Estimates from a network trained on simulations for materials that may not exist.

ML-r2SCAN+rVV10 gives In(101) on Li-ended LiAlO2(101) (γ-LiAlO2 structure) (remark: this method failed a lab check) a W_sep of 0.51 J/m^2.
ML-r2SCAN+rVV10 predicts that Cu3Au(111) on Li-ended LiAlO2(101) (γ-LiAlO2 structure) (remark: this method failed a lab check) has a W_sep of 0.66 J/m^2.